Surrogate-model predictions for possibly hypothetical materials (not calculations).

## cubic PbSe(100) on zinc-blende AlSb(110)
ML-r2SCAN+rVV10 with HSE06 band edges results
electron barrier from the substrate into the film: -1.46 eV

## SnSb4Se7 in P-3m1, no. 164
ML-r2SCAN + spin-orbit coupling results
spin-splitting parameter α of the conduction band: 0.0000 eV Å

## Sr3Sb2Te2S4 in R-3m, no. 166
ML-r2SCAN+rVV10 and r2SCAN results
m_pol (holes): 1.96 m_0

## rock-salt NaI(110)/tetragonal Cu2HgGeS4(110) junction
ML-r2SCAN+rVV10 results
shortest interfacial contact distance: 2.69 Å